Compound & Symmetry & Functional & Phonon free energy at 50 K [meV per atom] \\
\hline
monoclinic Na$_2$In$_2$Bi$_2$Sb$_5$As & Pm & ML-r2SCAN & 17.1 \\
triclinic BaSr$_3$Ge$_4$N$_8$ & P1 & ML-r2SCAN & 63.8 \\
tetragonal Al$_{14}$Cu$_9$P$_7$O$_{41}$ & I4$_1$/a & ML-r2SCAN & 89.0 \\
Ho2NiSm4O10 & P2_1/c & ML-r²SCAN+U & 54.8 \\
tetragonal CaLa$_2$Se$_4$ & I$\bar{4}$2d & ML-r2SCAN & 22.6 \\
trigonal ZnNi$_2$F$_6$ & P$\bar{3}$1m & ML-r²SCAN+U & 52.3 \\
cubic Cd$_3$GeS & Pm$\bar{3}$m & ML-r²SCAN+rVV10 & 21.0 \\
tetragonal RaCrSi$_4$O$_{10}$ & P4/ncc & ML-r²SCAN+U & 90.4 \\